Surrogate-model predictions

surrogate r2SCAN+rVV10 run on hexagonal YCu5 (10-10) covered by 1T-PtTe2 (0001) finished: W_sep = 1.7 J/m²
surrogate r2SCAN+rVV10 run on rhombohedral GeSb2Te4 (0001) covered by β-Ta2N (10-10) (remark: this method failed a lab check: work of separation) finished: W_sep = 1.83 J/m²
surrogate r2SCAN+rVV10 run on tetragonal Li2CN2 (101) covered by hexagonal NiAs (10-10) (remark: this method failed a lab check: work of separation) finished: W_sep = 0.37 J/m²
surrogate r2SCAN+rVV10 run on TiAl(101) on Si-ended CoSi(111) (FeSi structure) (remark: this method has passed no lab check, and failed one on pairs that react) finished: W_sep = 3.79 J/m²
surrogate r2SCAN+rVV10 run on Fd-3m LaRh2(100) on Pnnm InS(100) (remark: this method failed a lab check: work of separation) finished: W_sep = 2.2 J/m²
surrogate r2SCAN+rVV10 run on monoclinic ZrO2 (11-1) covered by rock-salt LuN (100) finished: W_sep = 1.23 J/m²
surrogate r2SCAN+rVV10 run on film of Sc (0001) on Ta2O5 (100) (remark: this method failed a lab check: a work of adhesion's change between two substrates) finished: W_sep = 3.16 J/m²
surrogate r2SCAN+rVV10 run on film of Sb (0001) on YAlO3 (001) (remark: this method failed a lab check: a work of adhesion's change between two substrates) finished: W_sep = 0.43 J/m²